Surrogate-model predictions

Calculations on a complex of one H atom in an interstitial position and one Ba atom in place of a host Sn atom at nearest-neighbour separation in rutile SnO2 with ML-estimated HSE06 (remark: shallow levels aren't counted) yield a transition level above valence band (0/-1) of 1.02 eV. Calculations on P on C's site next to a vacancy of Si in zinc-blende SiC with ML-estimated HSE06 (remark: shallow levels aren't counted) yield a +1/0 level relative to the VBM of 0.46 eV.